Estimates, from a fitted model

ML-estimated volume per atom [Å³/atom]:
Na(MnN)2 is 12.10
CsSe2Y is 32.1
Er2Sc0.75Cr0.25S4 is 21.5
O9Pt2Sr3Tb is 13.38
BaFe2O8V2 is 13.12
AgSbS6Se16O6N30 is 19.38
CrPTe (I4/mmm, No. 139) is 20.0
CrH2O10P3 is 11.61